crystal & symmetry & case & functional & remark & result \\
\hline
Ta3Mn9IrPd3 & P-6m2 & Mn and Ta on each other's sites, charge: 0 & ML-DFT-r2SCAN & - & antisite pair formation energy (nearby sites) 0.22 eV \\
Au$_3$Cu in contact with GaN(10-10) & - & - & ML-DFT-r2SCAN & - & interface energy per unit area 1.46 J m-2 \\
Nb$_4$PaNi$_4$P$_3$O$_{24}$ & P1, #1 & - & ML-r2SCAN+U & - & shear modulus G 62 GPa \\
LaMgSi & Cmmm & - & ML-DFT-r2SCAN & - & compression modulus 60 GPa \\
barium digermanate & Cmce, #64 & N$_{O}$ defect & ML-r2SCAN with HSE06 band edges & further charges may be stable & acceptor ionization energy (0/−) 1.78 eV \\
Al0.6875Ga0.3125As0.3125Sb0.6875/In0.3125Al0.6875Sb on GaSb(001) & - & - & ML-HSE06 + spin-orbit coupling & this method failed a lab check & ΔE$_v$ (first layer relative to the second layer) -0.19 eV \\
BaSb$_2$O$_4$ & C2/m, #12 & temp. 300 K & ML-r2SCAN+rVV10 & - & k$_L$ (no isotope scattering) 2.99 W/mK \\
SnZn$_2$GeN$_4$ & Pmn2$_1$, #31 & - & ML-DFT-r2SCAN & - & hole mass 1.10 m_e \\